Predictions of a model fitted to DFT (not calculations):

Au2Al2Bi in I4/mmm; ML-r2SCAN meta-GGA; E_f -0.22 eV/atom
TiGeO4 in Cmmm, substitutional As on the Ge site (As(Ge)), in the growth that favours it most; ML-r²SCAN with HSE06 band edges (remark: further charges may be stable); formation energy with the Fermi level at midgap -0.64 eV
C11H9N3 in P-1, substitutional O on the H site (O(H)), in the growth that favours it most; ML-r²SCAN with HSE06 band edges (remark: further charges may be stable); formation energy with the Fermi level at midgap 1.48 eV
cadmium selenide in P63mc, substitutional Li on the Cd site (Li(Cd)), in the growth that favours it most; ML-r²SCAN+rVV10 with HSE06 band edges (remark: further charges may be stable); formation energy with the Fermi level at midgap 0.34 eV